Estimates for ideal, clean interfaces

With estimated r2SCAN+rVV10, we obtain for cubic LaNi2(100)/orthorhombic Sr3GeO(010) (remark: this method failed a lab check: work of separation) a work of separation (WoS) of 1.8 J/m^2. Calculations on cubic RuAl(110)/ζ-Fe2N-type V2C(010) with estimated r2SCAN+rVV10 yield a work of separation (WoS) of 4.51 J/m^2.